# Learned estimates of DFT results for materials that may not exist (not simulated directly)

According to ML-HSE06 on a learned potential's paths, O migration by the vacancy mechanism in Ca2Hf3O8 (P4332) (charge: -2, path: the easiest) has a migration barrier of 0.80 eV.